Machine-learning estimates, not calculations

ML-predicted r2SCAN+rVV10 run on TiTe2 (0001) [P-3m1] grown on CuAl2 (110) [I4/mcm] finished: work of separation W_sep = 0.7 J/m²
ML-predicted r2SCAN+rVV10 run on Fm-3m Ir(110) on P63/mcm Zr5Ge3(10-10) finished: work of separation W_sep = 5.5 J/m²
ML-predicted r2SCAN+rVV10 run on R-3m HgIn(11-20) on Fm-3m ZrN(100) finished: work of separation W_sep = 1.3 J/m²
ML-predicted r2SCAN+rVV10 run on MgCN2 (01-12) [R-3m] grown on SiO2 (001) [I-42d] finished: work of separation W_sep = 1.2 J/m²
ML-predicted r2SCAN+rVV10 run on Ag3Sn (001) [Pmmn] grown on BP (100) [F-43m] (remark: this method failed a lab check: work of separation) finished: work of separation W_sep = 1.8 J/m²
ML-predicted r2SCAN+rVV10 run on P42/n Hf3Ge(100) on R-3c LaAlO3(01-12) (remark: this method failed a lab check: work of separation) finished: work of separation W_sep = 2.1 J/m²
ML-predicted r2SCAN+rVV10 run on BaF2 (110) [Fm-3m] grown on NdGaO3 (001) [Pnma] finished: work of separation W_sep = 0.9 J/m²
ML-predicted r2SCAN+rVV10 run on Al (100) [Fm-3m] grown on LaSb (100) [Fm-3m] finished: work of separation W_sep = 1.2 J/m²
ML-predicted r2SCAN+rVV10 run on Pt3Si (110) [C2/m] grown on Nb6C5 (11-1) [C2/m] finished: work of separation W_sep = 3.7 J/m²
ML-predicted r2SCAN+rVV10 run on P-6m2 WN(0001) on P21/m ZrS3(001) (remark: this method failed a lab check: work of separation) finished: work of separation W_sep = 2.6 J/m²
ML-predicted r2SCAN+rVV10 run on Fm-3m Ir2P(110) on P21/m MoTe2(001) finished: work of separation W_sep = 1.2 J/m²
ML-predicted r2SCAN+rVV10 run on TiN(001) on Mo2C(101) (ζ-Fe2N structure) (remark: this method has passed no lab check, and failed one on pairs that react) finished: work of separation W_sep = 3.2 J/m²
ML-predicted r2SCAN+rVV10 run on Ba3GeO (010) [Pnma] grown on Ge2ON2 (110) [Cmc21] finished: work of separation W_sep = 2.7 J/m²
ML-predicted r2SCAN+rVV10 run on CuZn (110) on top of ZrO2-terminated BaZrO3 (001) (remark: this method failed a lab check: a work of adhesion's change between two substrates) finished: work of separation W_sep = 1 J/m²
ML-predicted r2SCAN+rVV10 run on Fm-3m Co2FeAl(111) on P4/mmm CuAu(001) finished: work of separation W_sep = 4.1 J/m²
ML-predicted r2SCAN+rVV10 run on CoGa3 (100) [P42/mnm] grown on RhSi (110) [P213] finished: work of separation W_sep = 2.6 J/m²